Within ML-r2SCAN meta-GGA, hexagonal Ti5Ga6 (P63/mcm) is found to have a r2SCAN plasma frequency of 2.2 eV.